Estimates, from a fitted model

# ML-estimated heat of formation [eV per atom]; ML-estimated bulk modulus [gigapascals]
CaBr₂O₆: -0.78 30.0
BiS0.47Se0.53I: -0.38 23.5
Ta₂Te₂Se₃O₁₈: -1.55 35.6
H₂Cu: 0.13 60
LaHf₆Al₉Ni: -0.49 115
Nb₁₄Se₅₁: -0.67 39.0
Nd2Sn2S7: -1.40 73
Ti₀.₈₁Ge₀.₁₉O₂: -3.01 204
HoCd₂: -0.38 63
YbYAs₂: -1.52 84
AgCSeN: 0.33 16.5
CrZn₃N₄: -0.30 159
ZrFe: -0.19 137
NB4: -0.45 213
Cs₂NaTbCl₆: -2.50 21.1
GdMn₀.₉₂Sb₀.₀₈O₃: -2.96 171
LiBrO₄ (#62): -0.42 24.7
Ti0.762S0.6Al1.4: -0.80 107
VCl5: -1.08 9.5
Ag₃As: 0.03 86
NbH (#131): -0.23 175
K2MgP4O12: -2.63 48.2
SrEr2ZnCl10: -2.39 28.2
SrAlCO₄F: -2.97 87
Na2CdHg2Pb2F10: -2.20 45.3
Sb₃.₅₆In₀.₄₄: -0.03 38.3
NaH2NO3: -0.90 20.3
Gd₅B₃O₁₂ (#24): -3.49 139
Sr₄Nb₂Al₄Pb₃O₁₈: -2.89 99
TbS₂: -1.97 89
Li₃NaNdPO₆: -2.84 81
In₂CoO₄: -1.75 177